Surrogate-model predictions

ML-estimated HSE06 predicts that an extra, interstitial sodium atom beside sulfur in place of one oxygen atom in beta-Ga2O3 [C2/m] (remark: shallow levels aren't counted) has a transition level above valence band (+5/+3) of 0.88 eV. surrogate HSE06 predicts that Li on the Al sublattice next to a single Al vacancy in α-Al2O3 (remark: shallow levels aren't counted) has a -4/-5 charge-state transition energy above the VBM of 2.96 eV.